* film of Al2TiO5(010) on Y2O3(110): ML-r2SCAN+rVV10 (remark: this method failed a lab check) work of separation per unit area 1.5 J m-2
* film of Sr2Sn(100) on In2S3(001): ML-r2SCAN+rVV10 (remark: this method failed a lab check) work of separation per unit area 1.4 J m-2
* film of ZrIr3(100) on tetragonal HfO2(001): ML-r2SCAN+rVV10 (remark: this method failed a lab check) work of separation per unit area 2.5 J m-2
* film of Pb(100) on ZnO2H2(101): ML-r2SCAN+rVV10 (remark: this method failed a lab check) work of separation per unit area 0.5 J m-2
* C2/c Lu2SiO5(10-1) on I-42d CuInSe2(110): ML-r2SCAN+rVV10 (remark: this method failed a lab check) work of separation per unit area 0.7 J m-2
* film of Ti2AlN(0001) on HfTe2(0001): ML-r2SCAN+rVV10 (remark: this method failed a lab check) work of separation per unit area 1.8 J m-2
* film of GeSb2Te4(0001) on BeSiN2(010): ML-r2SCAN+rVV10 (remark: this method failed a lab check) work of separation per unit area 0.4 J m-2
* film of PtCoO2(01-12) on Ir2P(100): ML-r2SCAN+rVV10 (remark: this method failed a lab check) work of separation per unit area 3.3 J m-2